* CaFe2(As2O7)2 in P-1: ML-r²SCAN+U effective hole mass 6.6 mₑ
* Hf0.34Zr0.34Nb0.32O2.16 glass: ML-r²SCAN+rVV10 (remark: a learned potential made the glass) formation energy per atom -3.40 eV atom⁻¹
* cubic potassium zinc fluoride (100) on top of cubic zirconium oxysulfide (100), lattice match 2: ML-r²SCAN+rVV10 with HSE06 band edges VBO (KZnF3 − ZrOS) -3.05 eV
* Cu2MnGa in P4/mmm, #123: ML-DFT-HSE06 predicted bandgap energy 0.00 eV
* zirconyl carbonate in P21/m, #11, C–Zr antisite pair, charge: 0: ML-DFT-r2SCAN antisite pair formation energy (nearby sites) 5.81 eV
* trigonal zirconium diselenide (0001)/trigonal silicon nitride (10-10): ML-r²SCAN+rVV10 (remark: this method failed a lab check) work of separation 0.57 J m-2
* Ba2CeTiO6 in Fm-3m, #225, Ba hopping between interstitial positions, ion charge: 2, path: the easiest: ML-HSE06 on a learned potential's paths activation energy for migration 0.26 eV
* Sc2CS in P63/mmc: ML-DFT-r2SCAN room-temperature resistivity 43.1 μΩ cm
* Ac4Mg2Si5 in P63/mmc, #194: ML-DFT-r2SCAN bulk modulus K 62 GPa
* film of tantalum(110) on pentatitanium trisilicide (10−10) (Mn5Si3 structure): ML-r²SCAN+rVV10 (remark: this method failed a lab check) work of separation 4.51 J m-2
* tetragonal copper gallium diselenide (103) covered by CsCl-type YAg(110): ML-r²SCAN+rVV10 with HSE06 band edges (remark: this method failed a lab check) Schottky barrier height for electrons 0.40 eV
* Zr6Ni5B6C3 in C2/m: ML-DFT (LDA) predicted bandgap energy 0.00 eV
* C14Na10N2OS in Pc, #7: ML-r²SCAN+rVV10 ΔEf -0.30 eV atom⁻¹
* film of tantalum(110) on beryllium aluminate (100) (olivine structure): ML-r²SCAN+rVV10 (remark: this method failed a lab check) work of separation 2.05 J m-2
* Tm2Zn3SeS5 in P21, #4: ML-DFT-r2SCAN bulk modulus K 71 GPa
* Pnnm NiSb2(101) on Fm-3m MnS(100): ML-r²SCAN+rVV10 (remark: this method failed a lab check) work of separation 0.56 J m-2